Machine-learning estimates, not calculations

- 3C-SiC, vacancy-mediated sulfur diffusion on the carbon sublattice, q=-1: surrogate r2SCAN meta-GGA migration barrier 3.96 eV
- HfO2 (Pca21), As on Hf's site next to interstitial H: surrogate HSE06 hybrid DFT binding energy (positive if they attract) (between neutral defects) 3.21 eV